A fitted model's guesses for materials that may not exist.

According to ML-r2SCAN+U+rVV10, the (0 0 1) surface of Mg2As2O7 (magnesium diarsenate) in P21 has an ionization potential of 8.15 eV.
According to ML-r2SCAN, the ThAg2K2S4(1 3 -1) surface in C2/m has an ionization potential of 4.43 eV.